Estimates, from a fitted model

ML-estimated index n of Sc11Sb3O24 at 300 K: 1.99
Meanwhile, the ML-estimated static relative permittivity of Nd2MgSnO6 is 17.
The ML-estimated band gap of Cu3As0.09Sb0.91S4 is usually quoted as 0.87 electronvolts.
The room-temperature ML-estimated band gap for In4SnTe7 is approximately 0.88 electron volts.